These calculated values have been blurred a little, so none is exact.

Our approximate HSE06 estimate of the metastable donor level (+/0) above E_v for a Cl-for-O substitution complexed with a Mg-for-Zr substitution in monoclinic ZrO2 (remark: the host may rearrange around Cl_O–Mg_Zr(+1)) is 1.95 eV.
The approximate r2SCAN metastable transition level (5+/4+) above E_v for a C-for-O substitution complexed with a native Ga interstitial in monoclinic Ga2O3 is 0.91 eV.
With exchange and correlation described by approximate r2SCAN, the metastable double donor level (2+/+) above E_v for C on O's site next to interstitial Cu in monoclinic HfO2 (P21/c) (remark: a level of C_O–Cu_i may be missing) is about 1.8 eV.
At the approximate r2SCAN level, the metastable acceptor level (0/−) above E_v for a C-for-O substitution complexed with a Si-for-Hf substitution in ferroelectric orthorhombic HfO2 is 2.94 eV.
The table lists the approximate r2SCAN metastable donor level (+/0) above E_v for a C-for-N substitution complexed with a Mg-for-Al substitution in wurtzite AlN as about 0.04 eV.
At the approximate HSE06 level, the metastable triple donor level (3+/2+) above E_v for a Cl-for-O substitution complexed with a Ge-for-Zr substitution in baddeleyite (ZrO2) is 0.31 eV.
With the approximate r2SCAN functional, the metastable double acceptor level (−/2−) above E_v for O on N's site next to P on Si's site in β-Si3N4 (P63/m) works out to about 3.3 eV.
In the case of a missing Zr atom in zircon (ZrSiO4) (remark: the host may rearrange around v_Zr(0)), the metastable acceptor level (0/−) above E_v from approximate PBE0 is 2.2 eV.
